Estimates, from a fitted model

# ML-estimated band gap [eV]; ML-estimated static dielectric constant; ML-estimated volume per atom [Å³/atom]
Ba7Sm4Se4S9 | 2.56, 15.0, 29.9
RbDyGeTe4 | 1.05, 12.7, 35.4
V0.98Ta0.02PO4 | 2.10, 8.2, 10.86
Rb3OH | 2.98, 9.7, 28.3
DyTa3O9 | 4.08, 32.3, 12.21
Sr0.45Ba0.05TaO3 | 3.69, 46.0, 13.22
Cs2MoCl5.7F0.3 (space group Fm-3m) | 1.70, 6.1, 29.9
Ce0.08La0.92Be3P3 | 0.46, 22.9, 15.92
Ba2ZnS5 | 2.76, 10.8, 25.8
K3PrAs2S8 | 2.27, 10.4, 27.8
Ni2CdTeO6 | 2.46, 10.8, 11.16
Al2IBrO2 | 4.88, 6.0, 22.1
NiSiTeO6 | 3.78, 9.1, 10.33
Hg2Si0.04Ge0.96Se4 | 1.21, 18.3, 26.0
TbNb0.06V1.94BiO8 | 2.60, 23.0, 13.89
SrLi6Cu2GeS7 | 2.72, 9.8, 17.49
PtSr2O4 | 1.85, 11.6, 14.01
MgVAgSe4 | 0.85, 11.6, 23.8
KZn4In5Se12 | 1.94, 10.2, 26.9
ZnW0.51Mo0.49O4 | 3.43, 11.9, 12.51
Na0.9Ag0.1BrO3 | 4.20, 6.5, 15.38
Ga0.95In0.05V4S8 | 0.27, 14.5, 17.34
K4Cs(SiS3)2 | 3.77, 7.4, 28.6
CuSiAsSe | 1.74, 11.1, 20.6